Learned estimates of DFT results for known or invented materials.

| Crystal | Symmetry | Functional | Result |
|---|---|---|---|
| trigonal thallium(I) molybdate (Tl2MoO4) | P-3m1 | ML-r2SCAN shifted to the HSE06 gap | static electronic birefringence 0.024 |
| tetragonal ZnGe2P2 | I41/amd | ML-r2SCAN+rVV10 | magnetization M 0.00 μB per atom |